Estimates, from a fitted model

# ML-estimated band-gap energy [eV]
R-3 TiAs0.97P0.03Se3, 0.77
NiC2(ON)2, 3.43
CsTi2Nb3O12, 3.23
ZnGeSb2, 0.54
CuAuBr4, 1.40
Gd6Sb8Se9S12, 1.11
Li5SbS3Br2, 2.74
Fe3MoN4, 0.60
Pb0.8Zn0.2O, 2.55
Lu0.86Pr0.14PO4, 8.31
SrK2Ta1.8Nb0.2O7, 3.72
NaBi0.95Sb0.05S2, 0.96
In0.97Al0.03As, 0.47
I0.82Br0.18Ag3S, 1.04
EuBiMo2O9, 3.06
Lu2ZnS4, 2.75